Approximate values from a learned model for possibly hypothetical materials (not simulated directly)

crystal, space group, method, CIE L*
ScCoC2, Amm2, ML-r2SCAN, 68.5
SrAlZn, #12, ML-r2SCAN, 80.1
Al2Ni4InCu3, #115, ML-r2SCAN, 79.0
Ca2Pt3PdBa4, P-4m2, ML-r2SCAN, 67.9